{"compound": "MgLiPS4", "space_group": "P-1, No. 2", "system": "(001) face, from the bulk band edges", "method": "ML-HSE06", "ionization potential [eV]": 7.07}
{"compound": "Gd2Si3S9", "space_group": "C2/m", "system": "(10-1) surface, from the bulk band edges", "method": "ML-HSE06", "ionization potential [eV]": 7.04}
{"compound": "barium selenate", "space_group": "I4_1/a, No. 88", "system": "(101) face, from the bulk band edges", "method": "ML-HSE06", "ionization potential [eV]": 6.94}
{"compound": "thallous arsenate", "space_group": "P6_3, No. 173", "system": "(10-10) face, from the bulk band edges", "method": "ML-HSE06", "ionization potential [eV]": 5.84}
{"compound": "C10H7NS", "space_group": "P-1, No. 2", "system": "(1-10) face, from the bulk band edges", "method": "ML-r²SCAN", "ionization potential [eV]": 5.26}
{"compound": "SrMg2O3", "space_group": "P-3m1, No. 164", "system": "(10-12) face, from the bulk band edges", "method": "ML-HSE06", "ionization potential [eV]": 4.87}
{"compound": "RbCsS", "space_group": "F-43m, No. 216", "system": "(110) face, from the bulk band edges", "method": "ML-HSE06", "ionization potential [eV]": 3.72}
{"compound": "NiScGaO4", "space_group": "Imma", "system": "(101) surface, from the bulk band edges", "method": "ML-r²SCAN", "ionization potential [eV]": 4.24}